Rough figures, taken from calculations and perturbed at random.

With the approximate r2SCAN+rVV10 with HSE06 band edges functional, the band offset VBM(AgInTe2) − VBM(SnF4) for AgInTe2(001) (I-42d) on top of SnF4(001) (I4/mmm) works out to about 5.8 eV.
The short answer is that the approximate r2SCAN+rVV10 with HSE06 band edges band offset VBM(WSe2) − VBM(ZrS2) for ZrS2/WSe2 bilayer (remark: this method failed a lab check: barrier for holes) is about 1.18 eV.
Estimated pairing energy for neutral defects (> 0 is attractive) for the C_O-F_i associate in alpha-quartz silicon(IV) oxide (remark: C_O–F_i can rearrange into a lower defect; F_i can rearrange into a lower defect) (approximate HSE06): about 4.08 eV.
When P-3m1 HfS2(0001) on R-3 CaSnO3(0001) is treated with approximate r2SCAN+rVV10 with HSE06 band edges, the band offset VBM(HfS2) − VBM(CaSnO3) is about -1.0 eV.
In the approximate r2SCAN+rVV10 with HSE06 band edges description of MgF2(100) (P42/mnm) on top of Ca3SnO(110) (Pm-3m), the band offset VBM(MgF2) − VBM(Ca3SnO) is -8.33 eV.
The approximate HSE06 data give the pairing energy for neutral defects (> 0 is attractive) for the Ga_Al-Hf_Al associate in 2H-aluminium nitride as 0.49 eV.
Checked the approximate HSE06 peak energy of the highest guest-atom jump for diffusion of Zn-site Li via Zn vacancies in zinc-blende ZnTe (No. 216, charge state -3) (remark: The guest and the vacancy have formal charges of one sign, so they may repel, and be kept together only by the definition) and got 0.40 eV.
For the pairing energy for neutral defects (> 0 is attractive) for the Al_Zn-F_i associate in indium gallium zinc oxide (InGaZnO4) (No. 10, atomically ordered alloy) (remark: F_i can rearrange into a lower defect), the approximate HSE06 value is 2.98 eV.
Going by approximate r2SCAN, the lowest energy found relative to the nearest-neighbour configuration for defects 4.22 Å apart in charge state -3 for the Mg_Hf-N_O associate in hafnium(IV) oxide (HfO2) (No. 29) should be -0.28 eV.
We report the approximate r2SCAN (Ansatz, on a learned potential's structure, coarse mesh) segregation energy per defect for a 2-fold supercell of the Mo Σ13(134) CSL boundary with a compressed-site monovacancy as about -0.11 eV.
For GaSb(110) (F-43m) on top of SrGd2O4(001) (Pnma) (remark: 4f levels left out), the approximate r2SCAN+rVV10 with HSE06 band edges band offset CBM(GaSb) − CBM(SrGd2O4) is -1.19 eV.
Note that the approximate r2SCAN migration barrier for 3D diffusion for S interstitial migration in bixbyite yttrium sesquioxide (No. 206, charge state -2) (remark: In r2SCAN a form with the displaced host atom further from the guest, or the host further rearranged, lies up to 1.1 eV below the lowest compact form) is 1.5 eV.
The entry for the Mg_Al-Y_Al associate in corundum (aluminum(III) oxide) records the approximate PBE0 trap level Et − Ev (0/-1) as 1.46 eV.
Here the grain boundary segregation free energy for Hg in Al at 500 K is given by approximate r2SCAN as about -0.29 eV.
